Task: estimate the ML-r2SCAN+rVV10 result for silver (001) on top of rhenium diboride-structured rhenium diboride (112̄0) (remark: this method failed a lab check).
Answer: work of separation 2.79 J/m²